Rough figures, taken from calculations and perturbed at random

- HfZrO4 [Pc], Al on Hf's site next to N on O's site, an ordered alloy: approximate HSE06 +3/+1 level, VBM-referenced 2.39 eV